# A fitted model's guesses for materials that may not exist

| crystal | symmetry | method | result |
|---|---|---|---|
| Gd2MoO6 | P42/mnm | ML-r²SCAN | ε_∞ 5.1 |
| Sc₃Nb₂Tl₉P₄O₂₄ | P1̄ | ML-HSE | ε_∞ 4.1 |
| Sr₁₀Mg₅Te₃Mo₂O₃₀ | I4/m | ML-r²SCAN | ε_elec from r2SCAN 3.9 |
| PbCo₂(HPO₄)(PO₄)(OH)·H₂O | P2₁/m | ML-HSE | ε_∞ 3.2 |
| Sr₃Hf₃O₆(BO₃)₂ | P6̄2m | ML-r²SCAN | ε_elec from r2SCAN 3.6 |
| Ca₃Sc₂N₄ | Pnna | ML-r²SCAN | ε_∞ 5.8 |
| Eu2CdTe3 | Cc | ML-r²SCAN and r²SCAN+rVV10 | ε_∞ 7.7 |
| BaLaBS₄ | Pmmm | ML-HSE | ε_∞ 5.2 |
| Tl4Sb4TeS7 | P1 | ML-r²SCAN | ε_elec from r2SCAN 11 |
| Nd₁₂Bi₃RuO₂₄ | P1̄ | ML-r²SCAN | ε_elec from r2SCAN 4.7 |
| LiCaFeN₂ | P2₁/c | ML-r²SCAN | ε_∞ 7.5 |
| ScV3O9 | Cc | ML-r²SCAN+U and HSE06 | ε_∞ 3.5 |